Machine-learning estimates, not calculations

zinc-blende ZnSe, interstitial Cr atoms in the +2 charge state
functional: estimated r2SCAN
rate-limiting migration barrier: 0.68 eV

LiTaO3 (R3c), N migration by the interstitial mechanism, rhombohedral, charge -1
functional: estimated r2SCAN
migration barrier: 0.94 eV

TiO2, diffusing Ru interstitials, q = +3, anatase
functional: ML-r2SCAN
energy barrier for diffusion (excluding formation): 1.42 eV

Sc2O3, vacancy-assisted Nb on Sc sites (with V_Sc) carrying total charge -1, bixbyite
functional: ML-r2SCAN
migration barrier: 3.15 eV

InGaZnO4 (P2/m), W on interstitial sites in charge state +2, ordered crystalline
functional: ML-predicted r2SCAN
kinetic barrier to long-range diffusion: 1.15 eV

Si (Fd-3m), interstitial B atom, q = 0, diamond-cubic
functional: ML-estimated r2SCAN
migration barrier: 0.73 eV

zinc-blende CdTe (F-43m, #216), diffusion of interstitial vanadium, q=0
functional: ML-estimated DFT-r2SCAN
migration barrier: 0.78 eV

HfO2 (Pca21), N_O–V_O pair in charge state +1, polar orthorhombic
functional: ML-predicted r2SCAN
migration energy: 1.25 eV